Estimated by a model fitted to DFT

Within surrogate HSE06, the N-on-O substitution immediately neighbouring one Si atom in place of a host O atom in m-HfO2 (remark: shallow levels aren't counted) is found to have a transition level above valence band (+3/+1) of 2.93 eV.
Within surrogate r2SCAN, migration of interstitial molybdenum in TiO2 (space group I41/amd) (anatase, charge +2) is found to have a hopping barrier for long-range diffusion of 1.43 eV.
Within ML-estimated DFT-HSE06, vanadium hopping between interstitial positions in ordered zinc-blende SiGe (space group F-43m) (-1 charge state) is found to have a migration barrier of 1.38 eV.
Within ML-HSE06, interstitial Pd diffusion in ZrSiO4 (space group I41/amd) (zircon-type, charge +2) is found to have a migration energy of 0.84 eV.
Te on O's site next to interstitial O in c-In2O3 was studied in ML-estimated HSE06, where its defect-pair binding energy for Te_O(0) + O_i(-2) → Te_O–O_i(-2) equals 0.64 eV.
Within estimated HSE06, a N_i interstitial beside an extra, interstitial N atom in cubic diamond (C) is found to have a pair binding energy (N_i(-1) + N_i(-1) → N_i–N_i(-2)) of 1.15 eV.
Ca substituting for In paired with Sb substituting for In in zinc-blende InP was studied in ML-HSE06 (remark: shallow levels aren't counted), where its transition level above valence band (+1/0) equals 1.11 eV.
The Fe_Be-Mg_Be complex in bromellite (BeO) was studied in ML-predicted HSE06 (remark: shallow levels aren't counted), where its ε(+2/+1) referenced to the valence band edge equals 0.65 eV.
An extra, interstitial nickel atom beside a Cd_Mg substitution in periclase (MgO) was studied in ML-predicted HSE06 (remark: shallow levels aren't counted), where its +1/0 thermodynamic level (from VBM) equals 4.02 eV.
A nearest-neighbor pair of substitutional tin on the aluminum sublattice and a Li_Al substitution in alpha-Al2O3 (space group R-3c) was studied in ML-HSE06, where its pair binding energy at total charge +2 equals 0.02 eV.
Within ML-estimated HSE06, a complex of one Pt atom in place of a host C atom and F at a site normally held by C at nearest-neighbour separation in 4H-SiC is found to have a complex binding energy with E_F at the valence band's top of -1.36 eV.
Within ML-predicted HSE06, Si at a site normally held by Zr next to C at a site normally held by O in HfZrO4 (space group Pc) (an ordered alloy) is found to have a fixed-charge binding energy (q = +6) of 2.57 eV.
Within ML-HSE06, Sb on Ga's site next to interstitial Mn in CuAu-type InGaAs2 (an ordered alloy) is found to have a binding energy (positive if they attract) (Sb_Ga(+2) + Mn_i(0) + e⁻ → Sb_Ga–Mn_i(+1)) of 0.2 eV.
Fluorine substituting for oxygen paired with an extra, interstitial copper atom in monoclinic ZrO2 (space group P21/c) was studied in surrogate HSE06 (remark: shallow levels aren't counted), where its transition level for -1/-2 relative to the VBM equals 5.17 eV.
A Fe_Al substitution paired with Sc substituting for Al in wurtzite AlN (space group P63mc) was studied in estimated HSE06 (remark: shallow levels aren't counted), where its 0/-1 transition level relative to the CBM (downward) equals 2.31 eV.
The first-neighbour pair formed by one Na atom in an interstitial position and K at a site normally held by Si in silicon was studied in surrogate HSE06 (remark: shallow levels aren't counted), where its +2/+1 thermodynamic level (from VBM) equals 0.19 eV.
Substitutional Hf on the Si site in the first coordination shell of substitutional S on the O site in alpha-quartz SiO2 (space group P3221) was studied in estimated HSE06 (remark: shallow levels aren't counted), where its transition level above valence band (0/-2) equals 7.26 eV.
Within ML-predicted HSE06, a nearest-neighbor pair of a Ni atom occupying a Ga site and As in place of one N atom in wurtzite GaN is found to have a binding energy of the complex formed via As_N(+1) + Ni_Ga(0) → As_N–Ni_Ga(+1) of 1.51 eV.
The nearest-neighbour pair of Li at an interstitial site and substitutional Sn on the Ga site in ZB GaAs was studied in ML-HSE06, where its binding energy (positive if they attract) (between neutral defects) equals -0.05 eV.
Sb_Ge with a neighbouring V_Ge [+1] in germanium was studied in ML-r2SCAN, where its migration energy equals 0.96 eV.
A nearest-neighbor pair of P substituting for N and F replacing a N atom in bulk hexagonal BN was studied in ML-HSE06 (remark: shallow levels aren't counted), where its +2/+1 ionization level above the VBM equals 2.31 eV.
One Cr atom in an interstitial position next to the La monovacancy in hexagonal La2O3 was studied in ML-HSE06, where its association energy for v_La(-3) + Cr_i(+3) → v_La–Cr_i(0) equals 3.23 eV.
Within ML-estimated HSE06, As migration by the interstitial mechanism in GeO2 (space group P42/mnm) (rutile, charge +5) is found to have a migration barrier of 1.16 eV.
Interstitial vanadium diffusion in YAG (space group Ia-3d, no. 230) (garnet, charge state +3) was studied in estimated DFT-r2SCAN, where its migration barrier equals 1.16 eV.